Machine-learning estimates, not calculations

{"formula": "zinc-blende GaAs", "case": "nearest-neighbor pair of substitutional W on the Ga sublattice and substitutional Mo on the Ga sublattice", "xc": "estimated HSE06", "stabilization energy of the pair in Mo_Ga(0) + W_Ga(0) → Mo_Ga–W_Ga(0) [eV]": 0.54}
{"formula": "wurtzite AlN", "sg": "P63mc", "case": "nearest-neighbor pair of interstitial N and a K interstitial", "xc": "ML-predicted HSE06", "fixed-charge binding energy (q = +2) [eV]": -0.43}
{"formula": "β-Ga2O3", "sg": "C2/m", "case": "In_Ga-W_Ga complex", "xc": "ML-HSE06", "fixed-charge binding energy (q = 0) [eV]": -0.01}
{"formula": "HfZrO4", "sg": "Pc", "case": "C at an O site paired with Li replacing a Zr atom, an ordered alloy", "xc": "ML-estimated HSE06", "binding energy when E_F lies at the host's own trapped hole's level [eV]": 2.83}
{"formula": "bixbyite In2O3", "case": "interstitial Li atom immediately neighbouring substitutional Zr on the In site", "xc": "ML-HSE06", "binding energy evaluated at the host's own trapped hole's level [eV]": -0.35}
{"formula": "wurtzite GaN", "case": "B on Ga's site next to Cl on N's site", "xc": "ML-predicted HSE06", "charge-neutral pair binding energy [eV]": 1.26}
{"formula": "Ge-I", "case": "In_Ge-Zn_Ge pair", "xc": "ML-predicted HSE06", "equilibrium binding energy at the conduction band's bottom [eV]": -0.88}
{"formula": "4H-SiC", "sg": "P63mc", "case": "Fe_i interstitial beside substitutional germanium on the silicon sublattice", "xc": "estimated HSE06", "binding energy evaluated at the conduction band's bottom [eV]": 0}
{"formula": "θ-Al2O3", "case": "substitutional Hf on the Al sublattice next to a Co atom at an interstitial site", "xc": "ML-estimated HSE06", "binding energy of the pair in charge state +2 [eV]": -0.46}
{"formula": "zinc-blende SiGe", "sg": "F-43m", "case": "B at a site normally held by Ge adjacent to Al on the Si sublattice, an ordered alloy", "xc": "ML-HSE06", "binding energy (Fermi level at the conduction band's bottom) [eV]": -0.31}
{"formula": "2H-WSe2", "sg": "P63/mmc", "case": "substitutional Ta on the W site adjacent to a single Re atom replacing W", "xc": "ML-predicted HSE06", "energy released by the reaction Re_W(+1) + Ta_W(-1) → Re_W–Ta_W(0) [eV]": 0.37}
{"formula": "zinc-blende InP", "case": "La substituting for In paired with substitutional Ge on the In site at nearest-neighbour distance", "xc": "ML-HSE06", "binding energy (positive if they attract) (between neutral defects) [eV]": 0.12}
{"formula": "diamond", "case": "nearest-neighbour pair of substitutional S on the C site and the In-on-C substitution", "xc": "ML-HSE06", "binding energy of the pair in charge state -1 [eV]": 0.91}
{"formula": "cubic Sc2O3", "sg": "Ia-3", "case": "In occupying one Sc site and substitutional As on the Sc site side by side", "xc": "estimated HSE06", "charge-neutral pair binding energy [eV]": 0.15}
{"formula": "rutile TiO2", "case": "complex of one Fe atom in an interstitial position and the Li_i defect at nearest-neighbour separation", "xc": "ML-HSE06", "fixed-charge binding energy for Fe_i(+2) + Li_i(+1) → Fe_i–Li_i(+3) [eV]": 0.09}
{"formula": "Si-I", "case": "Li interstitial paired with the Sb-on-Si substitution at nearest-neighbour distance", "xc": "surrogate HSE06", "E_B (neutral) [eV]": -0.1}
{"formula": "wurtzite ZnO", "case": "C substituting for Zn next to a Hf atom occupying a Zn site", "xc": "estimated HSE06", "fixed-charge binding energy for C_Zn(0) + Hf_Zn(+2) + e⁻ → C_Zn–Hf_Zn(+1) [eV]": 1.1}
{"formula": "tetragonal GeO2", "case": "N_O substitution beside cadmium at a germanium site", "xc": "ML-predicted HSE06", "complex binding energy with E_F at the conduction band's bottom [eV]": -1.23}
{"formula": "zinc-blende CdTe", "case": "O_Te-V_Te complex", "xc": "surrogate HSE06", "binding energy of the +2 complex [eV]": 0.24}
{"formula": "rutile SnO2", "case": "nearest-neighbor pair of interstitial Cu and Sr replacing a Sn atom", "xc": "ML-estimated HSE06", "charge-conserving binding energy for Sr_Sn(-1) + Cu_i(+2) → Sr_Sn–Cu_i(+1) [eV]": 2.1}
{"formula": "HfO2", "sg": "Pca21", "case": "Mg-on-Hf substitution adjacent to W substituting for Hf", "xc": "estimated HSE06", "stabilization energy of the pair in Mg_Hf(0) + W_Hf(+2) → Mg_Hf–W_Hf(+2) [eV]": 0.52}
{"formula": "wurtzite BeO", "case": "oxygen substituting for beryllium next to a Cl_i interstitial", "xc": "ML-HSE06", "pair binding energy (O_Be(+1) + Cl_i(+1) → O_Be–Cl_i(+2)) [eV]": 1.05}
{"formula": "InGaZnO4", "sg": "P2/m", "case": "tungsten in place of one zinc atom beside lithium substituting for gallium, an ordered alloy", "xc": "ML-estimated HSE06", "binding energy for all-neutral constituents [eV]": 5.42}
{"formula": "monoclinic ZrO2", "sg": "P21/c", "case": "nearest-neighbour configuration of substitutional Ca on the Zr site and the Fe-on-Zr substitution", "xc": "ML-estimated HSE06", "binding energy in the neutral charge state [eV]": 0.73}
{"formula": "alpha-SnO", "sg": "P4/nmm", "case": "substitutional sodium on the tin sublattice paired with zirconium on the tin site", "xc": "ML-HSE06", "binding energy evaluated at the conduction band's bottom [eV]": 0.01}
{"formula": "bulk hexagonal BN", "case": "W_B-H_i pair", "xc": "ML-predicted HSE06", "binding energy (attraction positive) for W_B(+1) + H_i(0) → W_B–H_i(+1) [eV]": 3.33}
{"formula": "alpha-quartz SiO2", "case": "Y substituting for Si directly beside interstitial O", "xc": "estimated HSE06", "energy released by the reaction Y_Si(+1) + O_i(+1) → Y_Si–O_i(+2) [eV]": 2}
{"formula": "rock-salt MgO", "case": "C at a site normally held by Mg and Lu at a site normally held by Mg side by side", "xc": "ML-predicted HSE06", "binding energy (positive if they attract) (Fermi level at the valence band's top) [eV]": -0.18}